Output of a DFT surrogate for real and hypothetical materials (not first-principles results).

Sr2Pt3AgSb4 (P-4m2) | ML-r²SCAN | −Re(ε)/Im(ε) at a wavelength of 633 nm 0.32
La₂Cu₄ZnGa₃ (P4̄m2) | ML-r²SCAN | −Re(ε)/Im(ε) at a wavelength of 633 nm 0.50